TiO$_2$-HfO$_2$-Bi$_2$O$_3$ glass (40.7 mol% HfO$_2$ and 16.3 mol% Bi$_2$O$_3$, balance TiO$_2$) | ML-r²SCAN (remark: a learned potential made the glass) | static dielectric constant: 25.2